orthorhombic YBO3 (space group Cmcm, orthorhombic) by ML-hybrid DFT (HSE06) -> electronic permittivity 3.29